## Pa-3 MgTe2(110) on 6H SiC(10-10)
ML-r2SCAN+rVV10 results
remark: this method failed a lab check
separation work: 1.95 J m-2

## Ge$_{49}$P$_{51}$ glass
ML-r²SCAN results
remark: a learned potential made the glass
static dielectric constant: 18.1

## Si$_{30}$Te$_{53}$Se$_{17}$ glass
ML-HSE06 results
remark: a learned potential made the glass
predicted gap without tail states: 1.93 eV

## Au (111)/rock salt-structured VC (001) interface
ML-r2SCAN+rVV10 results
remark: this method failed a lab check
ideal work of separation (W$_{sep}$): 1.66 J m-2

## Rh (110) [Fm$\bar{3}$m] deposited on Sr$_2$Sn (100) [Pnma]
ML-r2SCAN+rVV10 results
remark: this method failed a lab check
separation work: 2.71 J m-2

## Al (111)/Sn-terminated orthorhombic perovskite-structured CaSnO$_3$ (010) interface
ML-r2SCAN+rVV10 results
remark: this method failed a lab check
ideal work of separation (W$_{sep}$): 2.20 J m-2

## C$_{10}$H$_{10}$Cl$_2$N$_6$O$_2$Zn in P2$_1$/m
ML-r2SCAN+rVV10 results
predicted band-gap energy: 2.78 eV

## Ca$_2$Y$_3$Th$_6$Zr$_4$ in Fd$\bar{3}$m
ML-r²SCAN results
formation energy from the elements: 0.09 eV atom⁻¹